Machine-learning estimates for real and hypothetical materials (not calculations):

Q: What does ML-r2SCAN, quasi-harmonic to first order give for PdGeO4 (Cmmm)?
A: The r²SCAN orientation-averaged coefficient of linear thermal expansion at 300 K is 5.4 ppm/K.

Task: estimate the ML-r2SCAN, quasi-harmonic to first order result for Mn2AsO5 (P42mc).
Answer: r²SCAN orientation-averaged coefficient of linear thermal expansion at 300 K 5.3 ppm/K

Task: estimate the ML-r2SCAN+rVV10, quasi-harmonic to first order result for K$_2$Li$_{11}$Ag$_{11}$As$_8$ (C2/m, No. 12).
Answer: r²SCAN orientation-averaged coefficient of linear thermal expansion at 300 K 23.5 ppm/K

Task: estimate the ML-r2SCAN result for KBaBP$_2$O$_8$ (Cc, No. 9).
Answer: average linear thermal expansivity at T = 300 K 13.1 ppm/K